Rough figures, taken from calculations and perturbed at random.

Turning to substitutional Se on the N site at the AlN/GaN(0001) interface (2.85×10¹⁴/cm²), the approximate HSE06 energy relative to the main interface site (in place of N, in the interior of AlN) amounts to 0.75 eV.
The approximate r2SCAN data give the activation energy of diffusion for Nb migration by the vacancy mechanism in Co (P63/mmc, hcp, on Co's site, paired with a vacancy of Co) as about 2.59 eV.
We consider F on O's site next to interstitial H in wurtzite BeO (P63mc), for which the approximate HSE06 metastable transition level below conduction band (+2/+1) is 4.17 eV.
Property: segregation energy (from the interior of Si); system: O_i at the Si$_{0.5}$Ge$_{0.5}$/Si(001) heterointerface (1.69×10¹⁴/cm²) (remark: the alloy is an ordered stand-in); approximate HSE06 value: about -0.09 eV.
If you need the segregation energy from the bulk for P for Si in plane 3 (site 1, with 4 Si as neighbours) at a contact of amorphous Co0.50Si0.50 on Si, sample 3, approximate HSE06 (Ansatz, unrelaxed) gives about -0.65 eV.
We report the approximate r²SCAN+rVV10 work of separation for orthorhombic SrCaSi (001) deposited on B2 TlCl (110) as 1.31 J/m².
What does approximate r²SCAN+rVV10 with HSE06 band edges give for the valence offset (film less substrate) of zinc-blende BN (110) grown on monoclinic La$_2$SiO$_5$ (100)? 0.73 eV.
